Machine-learning estimates, not calculations

Formula  Space group  Case  Functional  Remark  Result
diamond-cubic Ge  Fd-3m  substitutional oxygen on the germanium sublattice paired with titanium substituting for germanium  estimated HSE06  shallow levels aren't counted  +1/0 thermodynamic level (from VBM) 0.17 eV
monoclinic ZrO2  -  nickel replacing a zirconium atom paired with yttrium replacing a zirconium atom  surrogate HSE06  -  pair binding energy (Ni_Zr(+1) + Y_Zr(-1) → Ni_Zr–Y_Zr(0)) 0.73 eV
c-Si  -  nearest-neighbour configuration of a single C interstitial and La substituting for Si  ML-HSE06  shallow levels aren't counted  +1/0 ionization level above the VBM 0.58 eV
quartz (SiO2)  P3221  interstitial O beside Ag substituting for Si  ML-estimated HSE06  -  defect-pair binding energy for Ag_Si(-2) + O_i(0) → Ag_Si–O_i(-2) 1.61 eV
β-Ga2O3  -  interstitial Li next to interstitial Ni  ML-HSE06  -  binding energy of the neutral pair 0.19 eV
monoclinic HfO2  -  Mn_i interstitial paired with a Na atom at an interstitial site  surrogate HSE06  -  binding energy of the neutral pair 1.57 eV
zinc-blende GaAs  -  Mn_Ga-Zr_Ga complex  surrogate HSE06  -  neutral-state association energy 1.38 eV
Sc2O3  Ia-3  interstitial Mo diffusion, bixbyite, charge +6  surrogate HSE06  -  diffusion barrier 2.35 eV
wurtzite AlN  -  Fe on Al's site next to Zn on Al's site  estimated HSE06  -  binding energy of the -2 complex -0.49 eV
Co  P63/mmc  Co-site Ba with an adjacent Co vacancy, hcp  surrogate r2SCAN  -  diffusion barrier 1.53 eV
wurtzite GaN  -  one Ga atom in an interstitial position in the first coordination shell of a single Ta atom replacing Ga  ML-predicted HSE06  -  equilibrium binding energy at the valence band's top -2.16 eV
hexagonal La2O3  -  C(O) diffusing via V(O) in the +2 charge state  estimated r2SCAN  -  migration barrier 1.46 eV